Output of a DFT surrogate for real and hypothetical materials (not calculations):

Compound	Symmetry	Case	Theory	Remark	Result
Y11Mg9Zn4	Cmmm	-	ML-DFT (r2SCAN)	-	bulk elastic modulus 48 GPa
KCuCdSnSe4	I-4	Gd incorporated on the Cd sublattice (GdCd)	ML-r²SCAN+rVV10 with HSE06 band edges	further charges may be stable; 4f levels left out	(+1/0) defect level above the top of the valence band 1.2 eV
crystalline Cr3Hf–a-HfO2 interface	-	-	ML-DFT (r2SCAN)	a learned potential made the glass	W_sep (unrelaxed) 3.8 J m-2
RbKAuBi	P21/m	-	ML-hybrid DFT (HSE06)	-	predicted bandgap energy 1.4 eV
film of orthorhombic FeSe2(010) on monoclinic ZnAs2(010)	-	-	ML-r²SCAN+rVV10 with HSE06 band edges	-	barrier height for holes going from FeSe2 to ZnAs2 -0.2 eV
PbBiF7	P-1	-	ML-r²SCAN+rVV10	without LO-TO splitting	maximum zone-center phonon frequency (no LO-TO splitting) 537 cm⁻¹
single-layer BiOCl contacted by Cu3Au(111)	-	-	ML-r²SCAN+rVV10 with HSE06 band edges	this method failed a lab check	electron Schottky barrier -0.2 eV
AlGaAs2(001) contacted by YGa6	-	-	ML-DFT (r2SCAN)	-	specific interfacial energy 0.1 J m-2
Cs2HfCl2F4	C2/m	-	ML-r²SCAN+rVV10	-	mh* 6 mₑ
Si(100) contacted by ScNi2, with F segregation	-	-	ML-DFT (r2SCAN)	-	specific interfacial energy -1.0 J m-2
Zr3Ta6B4P2	I-4	-	ML-DFT (r2SCAN)	-	predicted bandgap energy 0.0 eV
film of cubic ZnSe(100) on hexagonal MoTe2(0001), coincidence cell 2	-	-	ML-r²SCAN+rVV10 with HSE06 band edges	-	barrier height for holes going from ZnSe to MoTe2 0.0 eV
CoAl7O12	Fddd	-	ML-DFT (r2SCAN)	without LO-TO splitting	maximum zone-center phonon frequency (no LO-TO splitting) 841 cm⁻¹
HfOs on InAlAs2(110)	-	-	ML-DFT (r2SCAN)	-	specific interfacial energy 1.0 J m-2
SrLa2CoSn(213) slab	Amm2	-	ML-r²SCAN+rVV10	-	E_surf 0.8 J m-2
glassy Si0.65Al0.35O1.24N0.39	-	-	an ML model of a learned potential	-	dens. 2.6 g/cm³
film of hexagonal ZnO(10-10) on monoclinic LaTaO4(100)	-	-	ML-r²SCAN+rVV10 with HSE06 band edges	-	barrier height for holes going from ZnO to LaTaO4 1.0 eV
β-AlGaO3/β-Al1.5Ga0.5O3 on β-Al0.75Ga1.25O3(001)	-	-	an ML model of a dielectric-dependent hybrid + spin-orbit coupling	this method failed a lab check	barrier height for electrons going from β-AlGaO3 to β-Al1.5Ga0.5O3 0.4 eV
Fr3Na2Ir6Os4	P-42c	-	ML-DFT (r2SCAN)	-	shear modulus 23 GPa
Zn4Se3Te	R3m	Te on Zn's site, in the growth that favours it most	ML-r²SCAN with HSE06 band edges	further charges may be stable	formation energy for EF in the middle of the band gap 2.3 eV
interface of AgSbO3 with NaSbO3 on Ba0.5Pb0.5SnO3(001)	-	-	an ML model of a dielectric-dependent hybrid + spin-orbit coupling	this method failed a lab check	barrier height for holes going from AgSbO3 to NaSbO3 1.0 eV
O-terminated diamond(110) contacted by Ti3Rh5	-	-	ML-r²SCAN with HSE06 band edges	this method failed a lab check	electron Schottky barrier 3.4 eV
tetragonal HfO2(001) on a rhombohedral SnSb2Te4(0001) substrate	-	-	ML-r²SCAN+rVV10	this method failed a lab check	work of separation 0.3 J m-2
VRh6Mg(110) slab	I41/a	-	ML-DFT (r2SCAN)	-	DFT-r2SCAN adsorption energy of atomic sulfur -2.7 eV